Calculated results with some random noise added

When a W_In substitution beside C substituting for O in bixbyite In2O3 is calculated with approximate HSE06 (remark: C_O–W_In(+6) has rearranged away from the named sites; the host may rearrange around C_O–W_In(+6); C_O–W_In(+6) may not be converged; C_O–W_In(+5) has rearranged away from the named sites; the host may rearrange around C_O–W_In(+5); C_O–W_In(+5) may not be converged; a level of C_O–W_In may be missing), the (+6/+5) level measured from the valence band maximum is 0.8 eV.
We ran approximate HSE06 on the first-neighbour pair formed by a single F atom replacing O and Ti substituting for Mg in MgO in Fm-3m and found that its energy of the +1/0 transition above the valence band top is 6.38 eV.
We ran approximate HSE06 on Ni migration by the interstitial mechanism in CaF2 in Fm-3m (fluorite-type, charge +2, unpaired electrons: 2) and found that its kinetic barrier to long-range diffusion (in all three dimensions) is 2.13 eV.
We ran approximate HSE06 on N on O's site next to a vacancy of Al in alpha-Al2O3 (remark: N_O–v_Al(+1) can rearrange into a lower defect; N_O–v_Al can rearrange into a lower defect) and found that its +1/0 level relative to the VBM is 1.67 eV.
We ran approximate HSE06 on a complex of the P-on-Si substitution and Si at an interstitial site at nearest-neighbour separation in silicon (remark: P_Si–Si_i(+1) has rearranged away from the named sites) and found that its binding energy (positive if they attract) (P_Si(+1) + Si_i(0) → P_Si–Si_i(+1)) is 0.72 eV.
We ran approximate HSE06 on C on O's site next to Y on Hf's site in monoclinic HfO2 (remark: C_O–Y_Hf(+5) has rearranged away from the named sites; C_O–Y_Hf(+5) may not be converged; the host may rearrange around C_O(+6); C_O(+6) may not be converged; the host may rearrange around Y_Hf(+1)) and found that its binding energy when E_F lies at the host's own trapped hole's level is 1.5 eV.
We ran approximate HSE06 on O at an interstitial site with interstitial O as its nearest neighbour in 4H-SiC in P63mc (remark: O_i–O_i(+2) can rearrange into a lower defect) and found that its +2/0 level, VBM-referenced is 0.47 eV.
When B(Ge) diffusing via V(Ge) [-1] in Ge in Fd-3m (diamond-cubic) is calculated with approximate r2SCAN (remark: At the lowest form or the saddle a carrier is only weakly bound, and spreads over much of the supercell), the migration barrier (in all three dimensions) is 2.85 eV.
When Ga on the Sn site paired with a Sn vacancy with charge -5 in SnO2 (rutile) is calculated with approximate r2SCAN (remark: r2SCAN's barrier changed by -0.32 eV from the smaller supercell to the larger, so it may not be converged in the cell's size; The guest and the vacancy have formal charges of one sign, so they may repel, and be kept together only by the definition), the hopping barrier for long-range diffusion (along [0 0 1]) is 1.92 eV.
We ran approximate HSE06 on a complex of a vacant S site and a H_i interstitial in zinc-blende ZnS and found that its energy released by the reaction v_S(+2) + H_i(+1) → v_S–H_i(+3) is -0.33 eV.
We ran approximate HSE06 on a complex of F at a site normally held by O and the Si_Hf substitutional defect at nearest-neighbour separation in hafnon (HfSiO4) and found that its charge-conserving binding energy for F_O(+1) + Si_Hf(0) → F_O–Si_Hf(+1) is 0.67 eV.
When Si on Ga's site next to Si on Ga's site in zinc-blende GaAs is calculated with approximate HSE06 (remark: at or just beyond a band edge in HSE06), the +2/+1 thermodynamic level (from VBM) is 1.6 eV.
We ran approximate HSE06 on the Y_Zr-H_i complex in zircon (ZrSiO4) and found that its binding energy (attraction positive) for Y_Zr(-1) + H_i(+1) → Y_Zr–H_i(0) is 0.43 eV.
When Zr at an Y site next to a V_O vacancy in bixbyite Y2O3 is calculated with approximate HSE06, the pair binding energy for a Fermi level at the host's own trapped hole's level is -0.96 eV.
We ran approximate HSE06 on Sb on Ge's site next to Si on Ge's site in rutile GeO2 and found that its binding energy, neutral complex from neutral partners is 0.57 eV.
We ran approximate HSE06 on La on Zr's site next to N on O's site in Hf0.5Zr0.5O2 in hafnia's polar orthorhombic form, with Hf and Zr in alternate (001) planes and found that its neutral-state association energy is 2.11 eV.
When In_Zn with a neighbouring V_Zn in the -1 charge state in zinc-blende ZnSe is calculated with approximate HSE06, the rate-limiting migration barrier (in all three dimensions) is 1.84 eV.
We ran approximate HSE06 on substitutional Zn on the Cu site paired with Zn substituting for Cu at nearest-neighbour distance in cuprite Cu2O and found that its energy gain upon Zn_Cu(0) + Zn_Cu(+1) → Zn_Cu–Zn_Cu(+1) is 0.75 eV.
When a nearest-neighbor pair of yttrium replacing a zirconium atom and calcium in place of one zirconium atom in monoclinic ZrO2 is calculated with approximate HSE06 (remark: the host may rearrange around Ca_Zr–Y_Zr(0); the host may rearrange around Ca_Zr–Y_Zr(-1)), the 0/-1 level, VBM-referenced is 0.95 eV.
When Si substituting for Ga and substitutional Li on the Zn site on neighbouring sites in InGaZnO4 in P2/m (an ordered alloy) is calculated with approximate HSE06, the binding energy (Fermi level at mid-gap) is 0.44 eV.
We ran approximate HSE06 on substitutional Si on the Zn site with a vacancy left by a missing Zn atom as its nearest neighbour in wurtzite ZnO and found that its binding energy (positive if they attract) (Si_Zn(+2) + v_Zn(-2) → Si_Zn–v_Zn(0)) is 2.32 eV.
We ran approximate r2SCAN on Si(Ga) diffusing via V(Ga) in the -2 charge state in GaN (wurtzite) and found that its migration barrier (within the (0 0 1) plane) is 2.96 eV.
When a vacant boron site beside a nitrogen atom occupying a boron site in h-BN in P63/mmc is calculated with approximate HSE06 (remark: N_B–v_B(+3) can rearrange into a lower defect; a lower state of N_B–v_B(+3) may be missing; N_B–v_B(+3) may not be converged; N_B(+2) may not be converged; v_B can rearrange into a lower defect), the binding energy (Fermi level at the valence band's top) is 4.07 eV.
When the nearest-neighbour pair of a single C atom replacing Si and a vacancy left by a missing N atom in β-Si3N4 is calculated with approximate HSE06 (remark: C_Si–v_N can rearrange into a lower defect), the association energy for C_Si(0) + v_N(+1) → C_Si–v_N(+1) is 2.43 eV.